Estimates for ideal, clean interfaces

[ML-r2SCAN+rVV10] B-ended aluminium diboride-type VB2(0001) with a Pt(111) overlayer (remark: this method has passed no lab check, and failed one on pairs that react): work of separation = 3.75 J/m²